Estimates from a network trained on simulations for real and hypothetical materials:

ML-DFT-r2SCAN gives a neutral vacant N site in Li₂HfN₂ in P3̄m1, #164 (N-rich regime) a ΔE_f of 4.68 eV.
ML-r2SCAN+rVV10 predicts that a (100) slab of ZrSn₂ in Fd3̄m, #227 has a surface energy of 0.97 J m⁻².
ML-DFT-r2SCAN gives a-SiO₂/(Ag,Ge)O_x/a-HfO₂ (Ag:Ge = 50:50 in the interlayer) (remark: a learned potential made the glass; this method failed a lab check; the HfO2 is largely crystalline) a threshold voltage shift ΔV_th of -0.710 V.
ML-DFT-HSE06 gives Sr₂GaBS₅ in Cmc2₁, #36 a predicted bandgap of 2.71 eV.